Machine-learning estimates, not calculations

Formula, Symmetry, Case, Theory, Remark, Result
diamond cubic Si, -, pair made of an interstitial vanadium atom and germanium on a lattice site, ML-predicted hybrid DFT (HSE06), -, "Eb ((Ge(Si)–vanadiumᵢ)•• formed from Ge(Si)× + vanadiumᵢ••, isolated defects minus complex) 0.01 eV"
monoclinic ZrO2, -, nearest-neighbor pair of Te in place of one O atom and Al substituting for Zr, ML-HSE06, -, "complex binding energy, Al_Zr(+1) + Te_O(+4) → Al_Zr–Te_O(+5) 4 eV"
"Hf0.5Zr0.5O2 in hafnia's polar orthorhombic form, with Hf and Zr in alternate (001) planes", -, substitutional Br on the O site next to the Si_Zr substitutional defect, ML-predicted HSE06, -, defect-pair binding energy for Br_O(+3) + Si_Zr(+1) → Br_O–Si_Zr(+4) 0.95 eV
monoclinic HfO2, -, first-neighbour pair formed by K substituting for Hf and substitutional W on the Hf site, surrogate HSE06, -, energy released by the reaction K_Hf(0) + W_Hf(+2) → K_Hf–W_Hf(+2) 0.33 eV
wurtzite GaN, -, potassium atom occupying a gallium site beside an As_Ga substitution, ML-estimated HSE06, -, binding energy of the complex formed via As_Ga(+2) + K_Ga(0) → As_Ga–K_Ga(+2) 0.84 eV
4H-SiC, P63mc, complex of As on the C sublattice and substitutional Te on the Si site at nearest-neighbour separation, ML-predicted HSE06, shallow levels aren't counted, +3/+2 charge-state transition energy above the VBM 1.55 eV
zircon (ZrSiO4), -, nearest-neighbor pair of rhenium at a zirconium site and substitutional nitrogen on the oxygen sublattice, ML-estimated HSE06, shallow levels aren't counted, transition level for +7/+4 relative to the VBM 0.35 eV
α-quartz GeO2, P3121, C substituting for Ge with the V_Ge defect as its nearest neighbour, surrogate HSE06, -, binding energy of the pair in charge state -1 1.23 eV